Approximate values from a learned model for real and hypothetical materials (not first-principles results).

[an ML model of a dielectric-dependent hybrid with spin–orbit coupling] SrHfO₃/BiInO₃ heterojunction (substrate: SrTiO₃(001)) (remark: this method failed a lab check): valence band step from BiInO₃ to SrHfO₃ = -1.26 eV